This document contains no calculations or measurements, only machine-learned estimates of what each named method would give. Some random noise has been added.

If you need the pairwise binding energy for Cu2O with substitutional S on the O site sitting right next to interstitial Fe (remark: all defects neutral), ML-HSE06 gives about 0.24 eV.
The predicted binding energy (neutral pair relative to its separate neutral parts, positive if bound) for a single In vacancy directly beside the As-on-In substitution in zinc-blende InP, using ML-HSE06, is 2.01 eV.
In ML-HSE06, the binding energy (separated minus paired, all defects neutral) associated with the 1NN complex of Ga substituting for Si with interstitial S in 4H-SiC is 1.5 eV.
With exchange and correlation described by ML-HSE06, the binding energy for AlN (P63mc) with interstitial Na sitting right next to substitutional Cl on the N site (remark: all defects neutral) is 0.7 eV.
Going by ML-HSE06, the neutral binding energy (referenced to the two isolated neutral defects, positive if pairing is favoured) for a single Ni atom replacing C in the first coordination shell of an interstitial Pt atom in C (Fd-3m) should be 6.78 eV.
The binding energy (drop in energy from two distant neutral defects to one neutral pair) obtained with ML-HSE06 for an extra Zn atom between lattice sites as a nearest neighbour of a single O interstitial in ZnO is about 2.9 eV.
With ML-HSE06, the binding energy (cost of moving the two defects far apart, all species neutral) for the nearest-neighbour pair of the F_S substitutional defect and an interstitial Na atom in bulk 2H-MoS2 is 1.09 eV.
As for the 1NN complex of Zr on the W sublattice with the S vacancy in bulk 2H-WS2, the binding energy (energy released when two neutral defects form a neutral pair) with ML-HSE06 comes out at about 0.5 eV.
